Estimates, from a fitted model

For each compound: ML-estimated volume per atom [Å³]; ML-estimated linear thermal expansion coefficient [10⁻⁶/K]
MoFeSrS6: 22.3, 13.5
Pt0.95As0.05P2H18C6F4: 9.96, 28.6
HPbClO4: 13.94, 30.6
Ca2Mn4Bi4P3: 22.8, 16.4
LaNa3Br6: 31.1, 32.8
W4Nd2O11: 12.84, 7.7
P21/c SnSe2O6F2: 15.04, 22.4
Sn20Ti2Pr: 25.6, 17.0